orthorhombic Ba₃AsN [#62] by ML-r²SCAN -> static permittivity 40.1
monoclinic Li₄MnFeO₆ [#5] by ML-r2SCAN+U and HSE06 -> static permittivity 17.5
rhombohedral Ba₂SrTi₃B₆O₁₈ [#148] by ML-PBE0 -> static permittivity 15.0
monoclinic RhMn₄O₈ [#12] by ML-r2SCAN+U and HSE06 -> static permittivity 11.4
Sr6Pr2Ge3Se8S4 [Cc] by ML-r2SCAN+rVV10 -> static permittivity 16.8
tetragonal Sn₂Mn(CaO₃)₂ [#100] by ML-r2SCAN+U and HSE06 -> static permittivity 16.0
tetragonal LiHgAsO₄ [#113] by ML-r²SCAN -> static permittivity 8.7
Ga2SiO5 [Cmc21] by ML-r²SCAN -> static permittivity 7.5
Al2Ga3RhO9 [Cm] by ML-HSE -> static permittivity 9.2
double perovskite Ca₂GaNbO₆ by ML-r2SCANh -> static permittivity 26.4
cubic ordered K₀.₁₂₅Rb₀.₈₇₅Br [#221] by ML-r2SCAN and r2SCAN+rVV10 -> static permittivity 4.97
rhombohedral Ca₂Mg₃Se₃S₂ [#160] by ML-r2SCANh -> static permittivity 11.4
CTaSbO6 [P-1] by ML-r2SCANh -> static permittivity 22.8
monoclinic Pb₂AuF₅ [#15] by ML-r2SCAN0 -> static permittivity 20.1
triclinic Na₉SrBi₃Se₁₁ [#1] by ML-r2SCAN and r2SCAN+rVV10 -> static permittivity 15.3
tetragonal Sr₂PoTe [#129] by ML-r2SCANh -> static permittivity 11.1
rhombohedral K₇SrGd₂B₁₅O₃₀ [#155] by ML-r²SCAN -> static permittivity 6.01
triclinic CaSb₂F₁₂ [#2] by ML-r2SCAN and r2SCAN+rVV10 -> static permittivity 4.66
tetragonal Sr₃Mn₂Si₃O₁₂ [#88] by ML-r2SCAN+U and PBEsol+U -> static permittivity 11.6
hexagonal LiCaSb [#194] by ML-r2SCAN and r2SCAN+rVV10 -> static permittivity 18.5
monoclinic TlK(SeO₄)₂ [#12] by ML-HSE -> static permittivity 8.3
TiBe17C5N6 [P3m1] by ML-r²SCAN -> static permittivity 17.2
orthorhombic BaTeO₄ [#60] by ML-r2SCANh -> static permittivity 9.7
triclinic Cd₃Te₂Se [#2] by ML-r2SCAN and r2SCAN+rVV10 -> static permittivity 10.8